Formula; Symmetry; System; Functional; Remark; Result
Ba4ZrS6; Pnma, No. 62; -; ML-DFT (r2SCAN); -; shear modulus 23.1 GPa
junction between Hg0.125Mg0.875Se and MgSe0.9375Te0.0625 grown on InP(001); -; -; ML-HSE06 + spin-orbit coupling; this method failed a lab check; electron barrier from the first layer into the second 0.52 eV
TlSr2In2Cl7; C2/m, No. 12; -; ML-hybrid DFT (HSE06); -; estimated band gap 4.12 eV
Fm-3m Ar(110) on I41/a CaMoO4(001); -; -; ML-r2SCAN+rVV10 with HSE06 band edges; -; valence offset (film less substrate) -2.70 eV
monoclinic lanthanum vanadate; -; substitutional Mo impurity at the vanadium site (Mo_V); ML-hybrid DFT (HSE06); further charges may be stable; transition level above valence band (+1/0) 4.11 eV
AlPSeS3; P1, No. 1; -; ML-DFT (r2SCAN); without LO-TO splitting; top optical phonon 551 cm-1
junction between InP and In0.5Al0.5As grown on GaAs(001); -; -; ML-HSE06 + spin-orbit coupling; this method failed a lab check; hole barrier from the first layer into the second -0.20 eV
BaSi/GaAs(001) metal-semiconductor junction; -; -; ML-r2SCAN with HSE06 band edges; this method failed a lab check; electron barrier 0.48 eV
TmRh3Ge7; R-3c, No. 167; -; ML-DFT (r2SCAN); -; energy of formation -0.49 eV/atom
SrAsP; P2_1/m, No. 11; As-site vacancy (V_As), optimal growth conditions for forming the defect; ML-r2SCAN+rVV10 with HSE06 band edges; further charges may be stable; formation energy with Fermi level in mid gap 0.99 eV
barium tellurate (BaTeO4); Pbcm, No. 57; (001) slab, from the bulk band edges; ML-DFT (r2SCAN); -; ionization energy 5.87 eV
Ca2Ti3O8; P6_3mc, No. 186; O antisite on the Ca site (O_Ca), optimal growth conditions for forming the defect; ML-r2SCAN with HSE06 band edges; further charges may be stable; formation energy with Fermi level in mid gap 2.52 eV